Surrogate-model predictions

Calculations on a nearest-neighbor pair of interstitial O and an extra, interstitial Hf atom in polar orthorhombic HfO2 with ML-predicted HSE06 (remark: shallow levels aren't counted) yield a E(+4/+2) − E_VBM of 1.4 eV.
With estimated HSE06, we obtain for the nearest-neighbour configuration of one Cl atom in an interstitial position and As occupying one Ge site in rutile GeO2 (P42/mnm) (remark: shallow levels aren't counted) a +2/0 level relative to the VBM of 2.54 eV.
Calculations on the nearest-neighbour pair of a vacant Ga site and substitutional Cl on the N site in wurtzite GaN with ML-HSE06 (remark: shallow levels aren't counted) yield a location of ε(+1/0) above the valence band edge of 1.01 eV.
With surrogate HSE06, we obtain for Ge substituting for C immediately neighbouring the O interstitial in 4H-SiC (P63mc) (remark: shallow levels aren't counted) a thermodynamic charge transition level (+2/+1) from the valence band of 0.76 eV.